Machine-learning estimates, not calculations

4H-SiC, interstitial Mn atom directly beside K at a site normally held by Si by estimated HSE06 -> binding energy associated with K_Si(-1) + Mn_i(+1) → K_Si–Mn_i(0) 2.92 eV
wurtzite GaN, 1NN complex of a single Sr atom replacing Ga with a single Mn atom replacing Ga by ML-HSE06 -> binding energy in the neutral charge state 1.14 eV
α-quartz SiO2, single N interstitial as a nearest neighbour of Sc occupying one Si site by estimated HSE06 -> binding energy (positive if they attract) (Fermi level at mid-gap) 0.61 eV
h-BN, substitutional B on the N sublattice next to an Y_B substitution by ML-estimated HSE06 -> binding energy for E_F pinned at mid-gap 0.98 eV